Values estimated by a neural network (not first-principles results):

| formula | symmetry | method | cohesive energy [eV/atom] |
|---|---|---|---|
| La$_{6}$Pd$_{2}$Ru | P2$_{1}$/c, #14 | ML-r2SCAN | 4.70 |
| C13H6F4Cl2Au2S | P-1 | ML-r2SCAN+rVV10 | 4.99 |
| YPtSi2 | P42/mcm | ML-r2SCAN | 5.81 |
| AlHfPt$_{6}$ | P4/mmm, #123 | ML-r2SCAN | 6.48 |
| Au$_{3}$CaCo | Pm-3m, #221 | ML-r2SCAN | 3.73 |
| Ni5Au | P-62m | ML-r2SCAN | 4.35 |
| Al$_{2}$Ca$_{2}$Ge$_{2}$Te | P6$_{3}$/mmc, #194 | ML-r2SCAN+rVV10 | 4.01 |
| F$_{2}$NbZr | R3m, #160 | ML-r2SCAN | 5.82 |
| O$_{11}$Sc$_{4}$Si$_{3}$Sr$_{4}$ | I4/mmm, #139 | ML-r2SCAN | 6.19 |
| BSi$_{9}$Y$_{15}$ | P6$_{3}$mc, #186 | ML-r2SCAN | 5.18 |
| Na$_{3}$PaSe$_{6}$Sr$_{2}$ | C2/m, #12 | ML-r2SCAN | 4.22 |
| U2WO9 | P21 | ML-r2SCAN | 6.65 |
| Al$_{5}$Ba$_{4}$InSr | P-6m2, #187 | ML-r2SCAN | 3.11 |
| Sr6AuMg | P-31c | ML-r2SCAN | 2.19 |
| Mg12Zn6Al | Fmmm | ML-r2SCAN | 1.74 |
| AsGe$_{2}$Sb$_{3}$Sr$_{2}$ | C2, #5 | ML-r2SCAN | 3.25 |